Estimated by a model fitted to DFT

* monoclinic Te$_{2}$O$_{5}$(001) on cubic K$_{3}$AuO(110): surrogate r²SCAN+rVV10 work of separation 0.93 J/m²
* orthorhombic TiB(001) on cubic Pt(111): surrogate r²SCAN+rVV10 work of separation 5.15 J/m²
* cubic FeNi$_{3}$(110) on monoclinic Nb$_{2}$Se(001): surrogate r²SCAN+rVV10 work of separation 2.92 J/m²
* hexagonal NaO(0001) on monoclinic V$_{2}$O$_{5}$(001): surrogate r²SCAN+rVV10 work of separation 1 J/m²
* monoclinic Ir$_{4}$Si$_{5}$(001) on tetragonal In(101): surrogate r²SCAN+rVV10 work of separation 2.02 J/m²
* Pb(001) on SnO2-ended BaSnO3(001) (cubic perovskite structure): surrogate r²SCAN+rVV10 (remark: this method failed a lab check: a work of adhesion's change between two substrates) work of separation 0.98 J/m²
* cubic Pd(111) on tetragonal Pt$_{3}$Ge(101): surrogate r²SCAN+rVV10 work of separation 3.72 J/m²
* trigonal PtSe$_{2}$(0001) on orthorhombic Cu$_{2}$MgSiS$_{4}$(010): surrogate r²SCAN+rVV10 (remark: this method failed a lab check: work of separation) work of separation 0.41 J/m²
* hexagonal Zr(0001) on hexagonal K$_{3}$P(0001): surrogate r²SCAN+rVV10 (remark: this method failed a lab check: work of separation) work of separation 0.79 J/m²
* cubic CaF$_{2}$(111) on rhombohedral KErS$_{2}$(0001): surrogate r²SCAN+rVV10 work of separation 0.24 J/m²
* orthorhombic TiB(101) on hexagonal Zr$_{2}$InN(0001): surrogate r²SCAN+rVV10 work of separation 4.21 J/m²
* hexagonal WC(10$\bar{1}$0) on cubic LuS(100): surrogate r²SCAN+rVV10 work of separation 3.18 J/m²
* cubic Li(111) on rhombohedral Ga$_{2}$O$_{3}$(0001): surrogate r²SCAN+rVV10 (remark: this method failed a lab check: work of separation) work of separation 3.03 J/m²
* Cd(0001) on a WO$_{2}$(111) substrate: surrogate r²SCAN+rVV10 (remark: this method has passed no lab check, and failed one on pairs that react) work of separation 1.04 J/m²
* cubic Co$_{2}$MnSi(111) on cubic Ac(100): surrogate r²SCAN+rVV10 work of separation 3.13 J/m²
* Rh(111) on a Sr-terminated SrSnO$_{3}$(010) substrate: surrogate r²SCAN+rVV10 (remark: this method failed a lab check: a work of adhesion's change between two substrates) work of separation 1.1 J/m²
* rhombohedral RbHoSe$_{2}$(0001) on trigonal Ag$_{2}$BaS$_{2}$(0001): surrogate r²SCAN+rVV10 work of separation 0.67 J/m²
* orthorhombic RuSb$_{2}$(010) on hexagonal AlN(10$\bar{1}$0): surrogate r²SCAN+rVV10 work of separation 1.29 J/m²
* tetragonal Ba$_{2}$SnO$_{4}$(001) on hexagonal BN(0001): surrogate r²SCAN+rVV10 work of separation 0.4 J/m²
* hexagonal Ti$_{2}$AlN(0001) on tetragonal Zr$_{2}$Ni(110): surrogate r²SCAN+rVV10 work of separation 3.98 J/m²
* monoclinic Cu$_{6}$Sn$_{5}$(001) on orthorhombic NaAlF$_{4}$(010): surrogate r²SCAN+rVV10 (remark: this method failed a lab check: work of separation) work of separation 0.35 J/m²
* hexagonal Cr$_{2}$AlC(0001) on cubic NiSi$_{2}$(111): surrogate r²SCAN+rVV10 work of separation 4.17 J/m²
* 6H SiC(0001)B on rhombohedral RbSmO$_{2}$(0001): surrogate r²SCAN+rVV10 work of separation 0.76 J/m²
* hexagonal Er(0001) on rhombohedral Bi(01$\bar{1}$2): surrogate r²SCAN+rVV10 work of separation 2.26 J/m²
* tetragonal MgSb$_{2}$O$_{6}$(100) on orthorhombic BeAl$_{2}$O$_{4}$(010): surrogate r²SCAN+rVV10 work of separation 1.38 J/m²
* cubic Ir(100) on tetragonal BaS$_{3}$(101): surrogate r²SCAN+rVV10 (remark: this method failed a lab check: work of separation) work of separation 2.28 J/m²
* cubic YH$_{2}$(111) on monoclinic In$_{2}$Ge$_{2}$O$_{7}$(010): surrogate r²SCAN+rVV10 (remark: this method failed a lab check: work of separation) work of separation 2.21 J/m²
* orthorhombic CoB(001) on trigonal SrMg$_{2}$As$_{2}$(10$\bar{1}$1): surrogate r²SCAN+rVV10 (remark: this method failed a lab check: work of separation) work of separation 1.58 J/m²
* cubic TiRu(110) on monoclinic NbSb$_{2}$(20$\bar{1}$): surrogate r²SCAN+rVV10 work of separation 3.05 J/m²
* I-42d CuGaSe2(110) on Pnma YScO3(001): surrogate r²SCAN+rVV10 work of separation 1.27 J/m²
* Fd-3m ZnAl2O4(110) on Fm-3m PbS(110): surrogate r²SCAN+rVV10 work of separation 0.92 J/m²
* orthorhombic Ca$_{3}$Ti$_{2}$O$_{7}$(110) on cubic ZnSe(110): surrogate r²SCAN+rVV10 work of separation 0.64 J/m²